Compound & Method & Remark & Hole barrier from the first layer into the second [eV] \\
\hline
β-Al0.5In0.25Ga1.25O3/β-(Al0.75In0.25)2O3 (substrate: β-Al1.5In0.5O3(010)) & an ML model of a dielectric-dependent hybrid+SOC & this method failed a lab check & 0.36 \\
PbGeO3/LaAlO3 (substrate: LaAl0.25Sc0.75O3(001)) & an ML model of a dielectric-dependent hybrid+SOC & this method failed a lab check & 0.72 \\
β-AlGaO3/β-Ga2O3 on β-Al0.5In0.5GaO3(−201) & an ML model of a dielectric-dependent hybrid+SOC & this method failed a lab check & -0.14 \\
β-Ga2O3/β-AlIn0.25Ga0.75O3 (substrate: β-Al1.25In0.25Ga0.5O3(010)) & an ML model of a dielectric-dependent hybrid+SOC & this method failed a lab check & 0.07 \\
KNb0.75Sb0.25O3/K0.5Na0.5TaO3 on KTaO3(001) & an ML model of a dielectric-dependent hybrid+SOC & this method failed a lab check & -0.05 \\
PbZr0.25Sn0.75O3/LaIn0.25Lu0.75O3 (substrate: SrTiO3(001)) & an ML model of a dielectric-dependent hybrid+SOC & this method failed a lab check & 0.11 \\
β-Al1.25In0.25Ga0.5O3/β-Al0.75In0.25GaO3 (substrate: β-Al0.75Ga1.25O3(001)) & an ML model of a dielectric-dependent hybrid+SOC & this method failed a lab check & -0.19 \\
BaGeO3/PbZrO3 (substrate: SrHfO3(001)) & an ML model of a dielectric-dependent hybrid+SOC & this method failed a lab check & -0.63 \\
NaTaO3/CaZr0.5Ti0.5O3 (substrate: SrHfO3(001)) & an ML model of a dielectric-dependent hybrid+SOC & this method failed a lab check & 0.22 \\
SrTiO3/SrSn0.5Ti0.5O3 (substrate: PbHfO3(001)) & an ML model of a dielectric-dependent hybrid+SOC & this method failed a lab check & 0.68 \\
La0.5Y0.5Sc0.25In0.75O3/BaSnO3 (substrate: LaInO3(001)) & an ML model of a dielectric-dependent hybrid+SOC & this method failed a lab check & 0.51 \\
Ba0.5Pb0.5ZrO3/LaScO3 on NdGaO3(001) & an ML model of a dielectric-dependent hybrid+SOC & this method failed a lab check & 0.65 \\
NaTa0.25Sb0.75O3/CaSnO3 (substrate: NdScO3(001)) & an ML model of a dielectric-dependent hybrid+SOC & this method failed a lab check & 0.25 \\
BaTiO3/NaSbO3 (substrate: SrTiO3(001)) & an ML model of a dielectric-dependent hybrid+SOC & this method failed a lab check & 1.14 \\
AgSbO3/Ba0.5Sr0.5TiO3 (substrate: AgTaO3(001)) & an ML model of a dielectric-dependent hybrid+SOC & this method failed a lab check & 0.26 \\
Ca0.5Pb0.5ZrO3/Ba0.5Sr0.5TiO3 (substrate: SrTiO3(001)) & an ML model of a dielectric-dependent hybrid+SOC & this method failed a lab check & 0.88 \\
SrZr0.25Hf0.75O3/KNbO3 (substrate: K0.5Ag0.5NbO3(001)) & an ML model of a dielectric-dependent hybrid+SOC & this method failed a lab check & -0.38 \\
KNbO3/CaHf0.5Sn0.5O3 on BaSnO3(001) & an ML model of a dielectric-dependent hybrid+SOC & this method failed a lab check & 0.84 \\
BiScO3/CaSnO3 on K0.5Na0.5TaO3(001) & an ML model of a dielectric-dependent hybrid+SOC & this method failed a lab check & 1.66 \\
LaAl0.25Sc0.75O3/Ba0.5Ca0.5Hf0.25Sn0.75O3 (substrate: SrHfO3(001)) & an ML model of a dielectric-dependent hybrid+SOC & this method failed a lab check & 0.69 \\
β-(Al0.75Ga0.25)2O3/β-AlIn0.25Ga0.75O3 (substrate: β-In0.25Ga1.75O3(010)) & an ML model of a dielectric-dependent hybrid+SOC & this method failed a lab check & -0.04 \\
β-Al0.5In0.25Ga1.25O3/β-Al1.25In0.5Ga0.25O3 (substrate: β-AlGaO3(−201)) & an ML model of a dielectric-dependent hybrid+SOC & this method failed a lab check & 0.03 \\
SrHf0.75Ti0.25O3/Ba0.5Ca0.5Zr0.25Hf0.75O3 (substrate: Sr0.5Pb0.5Zr0.75Sn0.25O3(001)) & an ML model of a dielectric-dependent hybrid+SOC & this method failed a lab check & 0.26 \\
K0.5Ag0.5Nb0.5Sb0.5O3/SrZr0.75Hf0.25O3 (substrate: LaScO3(001)) & an ML model of a dielectric-dependent hybrid+SOC & this method failed a lab check & 0.49 \\